monoclinic Zn11Te8Se4S3 (Cc, #9), S on the Te site (S_Te), in the growth that favours it most; ML-r2SCAN+rVV10 with HSE06 band edges (remark: further charges may be stable); E_form at the VBM (q = 0) 0.1 eV
orthorhombic Pt3Rb2Se4 (Ibam, #72); ML-HSE06; αe 37 Å³ per formula unit